hexagonal Nd3Ni3Ge2Si [No. 189] | ML-r²SCAN | CIELAB lightness L* 75.3
monoclinic Sr2PtSb2 [No. 12] | ML-r2SCAN+rVV10 | CIELAB lightness L* 69.4